| Compound | Space group | Case | Theory | Remark | Result |
|---|---|---|---|---|---|
| La5As2S2 | P63/mcm | - | ML-r2SCAN | - | bulk modulus 68 GPa |
| a-La₀.₆₄Mg₀.₃₆O₀.₄₇N₀.₅₇ | - | - | ML-r2SCAN with HSE06's shift | a learned potential made the glass; this method failed a lab check | estimated Tauc gap 2.61 eV |
| Re(0001) on Ga2O3(010) (β-gallia structure) | - | - | ML-r2SCAN+rVV10 | this method failed a lab check | work of separation 2.47 J/m² |
| CaZn3Se4 | C2 | (30-2) surface | ML-r2SCAN+rVV10 | - | surface energy 0.49 J/m2 |
| La2RhZn10 | P4/mmm | Zn migration by the vacancy mechanism, path: the easiest | ML-r2SCAN on a learned potential's paths | - | migration barrier 0.41 eV |
| amorphous Ge11As26Si42Se21 | - | - | ML-r2SCAN | a learned potential made the glass | static dielectric constant 12.8 |
| ilmenite-structured MgTiO₃(10−14) with an Ir(111) overlayer | - | - | ML-r2SCAN+rVV10 with HSE06 band edges | - | electron barrier 1.64 eV |
| Rb₂BeTiSe₄ | #70 | - | ML-r2SCAN+rVV10 | - | mean electron effective mass 2.10 m_e |
| magnesium orthosilicate | #14 | - | ML-r2SCAN | - | static dielectric constant 8.6 |
| Li₂WSiN₄ | #121 | - | ML-r2SCAN+rVV10 | - | estimated band gap 2.27 eV |
| amorphous Al48Si46Zr6 oxide | - | - | ML-r2SCAN+rVV10 | a learned potential made the glass | density 2.80 g/cm³ |
| YGaMoO₆ | #7 | for T = 300 K | ML-r2SCAN | - | isotopically pure lattice thermal conductivity 3.5 W/(m K) |
| B-type pentoxide-structured Ta₂O₅(110) with a Co(0001) overlayer | - | - | ML-r2SCAN+rVV10 with HSE06 band edges | - | electron barrier 1.75 eV |
| amorphous Si48W29B23 oxide | - | - | ML-r2SCAN | a learned potential made the glass | static dielectric constant 5.32 |
| W₂MoO₇ | #14 | - | ML-r2SCAN+U+rVV10 | - | formation energy -2.10 eV/atom |
| a-B₂O₃–MgO–La₂O₃–SiO₂ (55.1 mol% B₂O₃, 37.8 mol% MgO, 2.4 mol% La₂O₃, 4.7 mol% SiO₂) | - | - | ML-r2SCAN with HSE06's shift | a learned potential made the glass; this method failed a lab check | estimated Tauc gap 7.06 eV |
| NbClSF₆ | #199 | (111) slab | ML-r2SCAN+rVV10 | - | surface energy 0.15 J/m2 |
| Fe₆P | #166 | (10-14) slab | ML-r2SCAN | - | work function 3.98 eV |
| K2SrTa2O7 | Cmcm | - | ML-r2SCAN | - | static dielectric constant 43.3 |
| Sr₂N₂Se | #15 | - | ML-r2SCAN+rVV10 | - | hole mass 2.69 m_e |
| Cs₉Ni₇Sb₃O₁₈ | #2 | neutral vacancy on the oxygen sublattice, μ_O at the O-rich limit | ML-r2SCAN+U | - | formation energy 2.50 eV |
| CaBe₃In₂ | #191 | - | ML-r2SCAN | - | plasma frequency 5.29 eV |
| KPtAs | I41md | - | ML-r2SCAN | - | formation energy -0.58 eV/atom |
| La₅Si₃ contact to AlN(000-1) | - | - | ML-r2SCAN | - | interface energy 1.44 J/m² |